Surrogate-model predictions

## P-3m1 BaMg2As2(0001)/R-3m RbDyS2(10-11)
ML-r²SCAN+rVV10 results
work of separation: 0.54 J/m²

## Pnma SrNbO3(010)/P-43m Cu3TaTe4(100)
ML-r²SCAN+rVV10 results
remark: this method failed a lab check: work of separation
work of separation: 1.32 J/m²

## I41md NbAs(101)/P4/nmm LaOF(101)
ML-r²SCAN+rVV10 results
remark: this method failed a lab check: work of separation
work of separation: 0.98 J/m²

## Fd-3m YRh2(111)/P63/mmc AlTi4N3(0001)
ML-r²SCAN+rVV10 results
work of separation: 3.8 J/m²

## P-31c Ti3O(0001) on I41md NbAs(001)
ML-r²SCAN+rVV10 results
work of separation: 4.71 J/m²

## P63/mmc Mg(0001)/P4/ncc Sr3SiO5(110)
ML-r²SCAN+rVV10 results
remark: this method failed a lab check: work of separation
work of separation: 0.71 J/m²

## P63/mmc Co(10-10)/Fm-3m LiH(100)
ML-r²SCAN+rVV10 results
remark: this method failed a lab check: work of separation
work of separation: 1.29 J/m²

## P63/mmc VP(10-10)/P63/mmc ZrNi3(0001)
ML-r²SCAN+rVV10 results
work of separation: 3.48 J/m²

## Immm Na2PtO2(001)/R3m MoS2(0001)
ML-r²SCAN+rVV10 results
work of separation: 0.5 J/m²

## Pm-3n Mo3Si(111)/Pm-3n V3Sb(111)
ML-r²SCAN+rVV10 results
work of separation: 5.41 J/m²

## P213 RhSi(111)/Pmc21 InGaN2(010) [wurtzite (10-10)]
ML-r²SCAN+rVV10 results
remark: this method failed a lab check: work of separation
work of separation: 3.03 J/m²

## P-3m1 Sc2C(0001)/P4/mbm V3B2(201)
ML-r²SCAN+rVV10 results
work of separation: 3.39 J/m²

## Pnnm CuSe2(010) on P4/mbm KAlF4(102)
ML-r²SCAN+rVV10 results
remark: this method failed a lab check: work of separation
work of separation: 0.23 J/m²

## Pm-3m RuAl(110)/Pm-3m Ca3BiN(110)
ML-r²SCAN+rVV10 results
remark: this method failed a lab check: work of separation
work of separation: 1.22 J/m²

## P4/mmm FePt(101)/Fd-3m LuRh2(111)
ML-r²SCAN+rVV10 results
work of separation: 3.97 J/m²

## I4/mcm Ni2B(101)/Pna21 MgGeN2(100)
ML-r²SCAN+rVV10 results
remark: this method failed a lab check: work of separation
work of separation: 2.68 J/m²

## Pm-3m MgPd(100) on R-3 BaSnF6(10-10)
ML-r²SCAN+rVV10 results
remark: this method failed a lab check: work of separation
work of separation: 1.57 J/m²

## Cmcm TlI(001)/P42/mnm ZnF2(110)
ML-r²SCAN+rVV10 results
work of separation: 0.36 J/m²

## P4/nmm PaAs2(001)/P42/mnm TaO2(100)
ML-r²SCAN+rVV10 results
work of separation: 1.65 J/m²

## Pm-3n Mo3Si(100)/I4/mcm V5Si3(100)
ML-r²SCAN+rVV10 results
work of separation: 5.34 J/m²

## Fm-3m ZrN(100)/P42/nmc Nb4O5(101)
ML-r²SCAN+rVV10 results
work of separation: 2.12 J/m²

## Na(110)/MoN(10−11)
ML-r²SCAN+rVV10 results
remark: this method has passed no lab check, and failed one on pairs that react
work of separation: 1.43 J/m²

## Fm-3m PtIn2(111)/R-3m RbTmS2(10-14)
ML-r²SCAN+rVV10 results
remark: this method failed a lab check: work of separation
work of separation: 0.81 J/m²

## Pbcn Mo2C(010)/Cmc21 MoP2(010)
ML-r²SCAN+rVV10 results
work of separation: 3.15 J/m²